{"compound": "VWRhIr", "space_group": "I-4m2", "method": "ML-r2SCAN", "hydrostatic bulk modulus [GPa]": 298}
{"compound": "HgScInS4", "space_group": "Pm", "method": "ML-r2SCAN", "hydrostatic bulk modulus [GPa]": 54}
{"compound": "Cs2CdSe3", "space_group": "Cc", "method": "ML-r²SCAN+rVV10", "hydrostatic bulk modulus [GPa]": 17}
{"compound": "CeOs4Si4", "space_group": "P42/n", "method": "ML-r2SCAN", "hydrostatic bulk modulus [GPa]": 210}
{"compound": "Y3IrNi3Sn2", "space_group": "P-62m", "method": "ML-r2SCAN", "hydrostatic bulk modulus [GPa]": 107}
{"compound": "LaIr2Zn2B", "space_group": "P4/mmm", "method": "ML-r2SCAN", "hydrostatic bulk modulus [GPa]": 149}
{"compound": "K2Au3", "space_group": "Immm", "method": "ML-r2SCAN", "hydrostatic bulk modulus [GPa]": 36}
{"compound": "ScIr2S6", "space_group": "P-31m", "method": "ML-r2SCAN", "hydrostatic bulk modulus [GPa]": 79}
{"compound": "YRh2B2C", "space_group": "I4/mmm", "method": "ML-r2SCAN", "hydrostatic bulk modulus [GPa]": 207}
{"compound": "Ba3Pt4In4", "space_group": "I-43m", "method": "ML-r2SCAN", "hydrostatic bulk modulus [GPa]": 70}
{"compound": "Mg4Mo3Cr", "space_group": "P4/mmm", "method": "ML-r2SCAN", "hydrostatic bulk modulus [GPa]": 86}
{"compound": "NiBSb2", "space_group": "Cmcm", "method": "ML-r²SCAN+rVV10", "hydrostatic bulk modulus [GPa]": 72}
{"compound": "Ca3AlFe2CoAg5", "space_group": "F-43m", "method": "ML-r2SCAN", "hydrostatic bulk modulus [GPa]": 66}
{"compound": "Th4Co3Ir", "space_group": "R-3m", "method": "ML-r2SCAN", "hydrostatic bulk modulus [GPa]": 106}
{"compound": "Ti3Au4", "space_group": "I4/mmm", "method": "ML-r2SCAN", "hydrostatic bulk modulus [GPa]": 159}
{"compound": "C9H10N2OS", "space_group": "P21", "method": "ML-r²SCAN+rVV10", "hydrostatic bulk modulus [GPa]": 11}
{"compound": "Mg3Pd3Ga2", "space_group": "Cmcm", "method": "ML-r2SCAN", "hydrostatic bulk modulus [GPa]": 92}
{"compound": "NPd4GaIr2", "space_group": "R-3m", "method": "ML-r2SCAN", "hydrostatic bulk modulus [GPa]": 224}
{"compound": "La6As3SeO2", "space_group": "C2/m", "method": "ML-r2SCAN", "hydrostatic bulk modulus [GPa]": 79}
{"compound": "CsHg", "space_group": "P-1", "method": "ML-r2SCAN", "hydrostatic bulk modulus [GPa]": 9}
{"compound": "AgZnSb", "space_group": "Aem2", "method": "ML-r²SCAN+rVV10", "hydrostatic bulk modulus [GPa]": 58}
{"compound": "CrRh6Cu", "space_group": "P4/mmm", "method": "ML-r2SCAN", "hydrostatic bulk modulus [GPa]": 239}
{"compound": "U2WN3", "space_group": "Immm", "method": "ML-r2SCAN", "hydrostatic bulk modulus [GPa]": 234}
{"compound": "Y2ZrIr7Rh2", "space_group": "R-3m", "method": "ML-r2SCAN", "hydrostatic bulk modulus [GPa]": 240}
{"compound": "GdCuO2", "space_group": "R-3m", "method": "ML-r2SCAN", "hydrostatic bulk modulus [GPa]": 118}
{"compound": "CoRh5", "space_group": "C2/m", "method": "ML-r2SCAN", "hydrostatic bulk modulus [GPa]": 263}
{"compound": "La6TiSb2N", "space_group": "Fm-3m", "method": "ML-r²SCAN+rVV10", "hydrostatic bulk modulus [GPa]": 62}
{"compound": "MnRhPtCu", "space_group": "F-43m", "method": "ML-r2SCAN", "hydrostatic bulk modulus [GPa]": 198}
{"compound": "Ba3La2As4", "space_group": "C2/m", "method": "ML-r²SCAN+rVV10", "hydrostatic bulk modulus [GPa]": 35}
{"compound": "Sr2RhTaO6", "space_group": "I4/m", "method": "ML-r2SCAN", "hydrostatic bulk modulus [GPa]": 187}
{"compound": "BaPt4Sn4", "space_group": "I4/m", "method": "ML-r2SCAN", "hydrostatic bulk modulus [GPa]": 97}
{"compound": "LaIrCuIn5", "space_group": "Imm2", "method": "ML-r2SCAN", "hydrostatic bulk modulus [GPa]": 79}